Estimates, from a fitted model

For each compound: ML-estimated temperature of fusion [K]; ML-estimated total thermal conductivity [W/m·K]
Sm3AsO3: 2245 2.1
Re7Mn3RbO28: 1005 2.2
BiK3Br6 (Fm-3m): 800 0.45
TmGaO3 (Pnma): 2088 5.5
CdAsF7: 624 2.2
cesium hexafluorophosphate (CsPF6): 469 1.3
caesium selenide (Cs2Se): 919 0.78
Mo24Y5: 2264 39
Ti3Te5: 1457 1.6
Sc8S: 1748 6.6
scandium triiodide (ScI3): 1009 1.2
S3O: 377 2.9
tantalum pentaiodide (TaI5): 659 0.69
Mg3Mn3CuF20: 1008 3.3
HgH3I5: 347 0.8
CuSbAs2Se6: 692 1.0
ZrCl0.01Br3.22: 810 1.7
Ga2Ag3O2: 1046 14
InRb2KBr6: 842 0.54
ZnCaBr4: 746 0.78
FeCs3Br5: 767 0.61
Ni3O2F2: 1748 10
GdO2: 2426 5.3
Ca2SrSi2O7: 1887 2.1
P2In: 1120 4.2
V3Ba2Se2: 1706 2.3
V2Rb4Te7: 874 0.67
Zn2GeH2SO8: 989 1.8
cesium calcium iodide (CsCaI3): 925 0.57
TiN2O7: 628 2.2
Ni8In9Dy26: 1229 5.6
NiTl (P63/mmc): 1107 33